Estimated by a model fitted to DFT

Crystal, Theory, Remark, Work of separation [J/m²]
cubic SrMg (100)/tetragonal BaTiO3 (100), ML-estimated r2SCAN+rVV10, this method failed a lab check: work of separation, 2.77
body-centered cubic Nb (111)/antifluorite Ir2P (111), ML-estimated r2SCAN+rVV10, -, 6.06
cubic TiC (100)/body-centered cubic Nb (100), ML-estimated r2SCAN+rVV10, -, 3.77
face-centered cubic Au (110)/cubic Rb2PtCl6 (110), ML-estimated r2SCAN+rVV10, this method failed a lab check: work of separation, 0.45
Pnma MoGe2(100) on I4/mmm Th2N2Te(101), ML-estimated r2SCAN+rVV10, this method failed a lab check: work of separation, 1.23
N-terminated Ta2N (−12−11) (ε-Fe2N structure)/Pd (001) interface, ML-estimated r2SCAN+rVV10, "this method has passed no lab check, and failed one on pairs that react", 3.99
tetragonal CuAl2 (110)/trigonal ZrSe2 (0001), ML-estimated r2SCAN+rVV10, this method failed a lab check: work of separation, 0.64
Fm-3m InTe(100) on Pm-3m Ca3SnO(100), ML-estimated r2SCAN+rVV10, this method failed a lab check: work of separation, 0.84
body-centered cubic V (100)/cubic Mo3Si (100), ML-estimated r2SCAN+rVV10, -, 5.17
hexagonal TaSi2 (0001)/orthorhombic perovskite BaTiO3 (010), ML-estimated r2SCAN+rVV10, this method failed a lab check: work of separation, 2.02
hexagonal SrPd5 (10-10)/rock-salt ThGe (100), ML-estimated r2SCAN+rVV10, -, 3.25
CsCl-type TbMg (110)/rhombohedral SmSI (0001), ML-estimated r2SCAN+rVV10, this method failed a lab check: work of separation, 0.73
cubic LaMg2 (100)/body-centered cubic Nb (100), ML-estimated r2SCAN+rVV10, -, 2.47
cubic MgAu (100)/cubic Nb3Sn (100), ML-estimated r2SCAN+rVV10, -, 2.91
Cu3Au-type VIr3 (100)/B1 KF (100), ML-estimated r2SCAN+rVV10, this method failed a lab check: work of separation, 0.61
cubic ZnSe (110)/β-Li3Sb (110), ML-estimated r2SCAN+rVV10, -, 0.56
Zr-terminated Zr2SnC (0001) (211 MAX structure)/Sr (111) interface, ML-estimated r2SCAN+rVV10, "this method has passed no lab check, and failed one on pairs that react", 1.64
tetragonal ZrH2 (112)/trigonal CaMg2Bi2 (10-11), ML-estimated r2SCAN+rVV10, this method failed a lab check: work of separation, 1.25
Zn(0001) on RuB2(210) (ruthenium diboride structure), ML-estimated r2SCAN+rVV10, "this method has passed no lab check, and failed one on pairs that react", 2.27
Cmcm ScSi(010) on P63/mmc Be(0001), ML-estimated r2SCAN+rVV10, -, 2.34
orthorhombic Mg2SiO4 (101)/tetragonal CdGeAs2 (100), ML-estimated r2SCAN+rVV10, -, 1.39
hexagonal NbSi2 (10-10)/tetragonal CoPt (001), ML-estimated r2SCAN+rVV10, -, 5.12
P4/nmm PbClF(001) on Fm-3m RbCl(100), ML-estimated r2SCAN+rVV10, -, 0.22
monoclinic Ni3Sn4 (001)/cubic SrS (100), ML-estimated r2SCAN+rVV10, this method failed a lab check: work of separation, 0.68
P-3m1 Ge2Sb2Te5(0001) on R-3 MgTiO3(0001), ML-estimated r2SCAN+rVV10, -, 0.37
tetragonal CoPt (100)/cubic PbF2 (111), ML-estimated r2SCAN+rVV10, this method failed a lab check: work of separation, 0.95
Fm-3m SrS(100) on C2/m BaBiO3(111), ML-estimated r2SCAN+rVV10, -, 0.78
body-centered cubic Mo (100)/rhombohedral Ni3Se2 (11-20), ML-estimated r2SCAN+rVV10, -, 4.41
hexagonal C (0001)/orthorhombic VB (111), ML-estimated r2SCAN+rVV10, -, 0.31
Fm-3m Au(111) on Cmcm Zr3AlN(001), ML-estimated r2SCAN+rVV10, -, 3.26
Fm-3m Au(110) on Pna21 BiInO3(100), ML-estimated r2SCAN+rVV10, this method failed a lab check: work of separation, 1.08
hexagonal Pt2Ge (10-10)/face-centered cubic Pd (111), ML-estimated r2SCAN+rVV10, -, 3.47